Estimated by a model fitted to DFT

Calculations on the Sc_Hf-W_Hf complex in Hf0.5Zr0.5O2 in hafnia's polar orthorhombic form, with Hf and Zr in alternate (001) planes with ML-predicted HSE06 yield an association energy for Sc_Hf(-1) + W_Hf(-4) → Sc_Hf–W_Hf(-5) of -0.37 eV.

Calculations on vacancy-mediated As_Ti (V_Ti partner) [-3] in anatase TiO2 with surrogate r2SCAN yield a hopping barrier for long-range diffusion of 2.67 eV.

Calculations on Zn at a C site paired with a Mn atom at an interstitial site in 4H-SiC with ML-estimated HSE06 yield a binding energy (positive if they attract) (between neutral defects) of 3.36 eV.

With surrogate HSE06, we obtain for a Na atom at an interstitial site beside Ce on the O site in ceria (CeO2) a fixed-charge binding energy (q = +6) of -0.34 eV.

Calculations on the Zr vacancy adjacent to Ga at a site normally held by Zr in monoclinic ZrO2 (space group P21/c) with surrogate HSE06 yield a binding energy evaluated at the conduction band's bottom of -0.16 eV.

With ML-estimated r2SCAN, we obtain for Au_int with charge 0 in diamond a diffusion barrier of 4.52 eV.

With ML-HSE06, we obtain for a nearest-neighbor pair of a H interstitial and Ag in place of one Al atom in α-Al2O3 an energy lowering upon pairing, Ag_Al(-2) + H_i(-1) → Ag_Al–H_i(-3) of -0.39 eV.

With estimated r2SCAN, we obtain for S_Te bound to a nearest-neighbour Te vacancy in the 0 charge state in ZnTe (space group F-43m) (zinc-blende) an energy barrier for diffusion (excluding formation) of 1.98 eV.

With surrogate HSE06, we obtain for the O monovacancy and N on the O sublattice on neighbouring sites in monoclinic HfO2 (space group P21/c) (remark: shallow levels aren't counted) a (-1/-2) level measured from the valence band maximum of 5.57 eV.

Calculations on interstitial Ru atoms [+3] in LiTaO3 (rhombohedral) with ML-HSE06 yield a migration barrier of 2.82 eV.

With ML-HSE06, we obtain for Cu replacing a Si atom beside Ag on the Si site in α-quartz SiO2 an energy gain upon Ag_Si(-2) + Cu_Si(-2) → Ag_Si–Cu_Si(-4) of -1.2 eV.

With ML-estimated HSE06, we obtain for a complex of As substituting for N and an extra, interstitial Be atom in wurtzite AlN (space group P63mc) (remark: shallow levels aren't counted) a transition level above valence band (+4/+2) of 0.11 eV.